| Crystal | Space group | System | Functional | Result |
|---|---|---|---|---|
| triclinic Hf₇O₂₅Pm₆Si | P1 | (100)-oriented surface | ML-DFT (r2SCAN) | surface energy 1.29 J/m2 |
| Hf2O3 | P42/nmc | - | ML-hybrid DFT (HSE06) | predicted band gap 0.00 eV |
| orthorhombic ordered BeAl₀.₅Ga₀.₅CrSe₂S₂ | Imma | - | ML-hybrid DFT (HSE06) | electronic permittivity 7.59 |
| orthorhombic Fe₃Co₂Si₅ (iron cobalt silicide) | P2₁2₁2₁ | (011)-oriented surface | ML-DFT (r2SCAN) | work function 4.80 eV |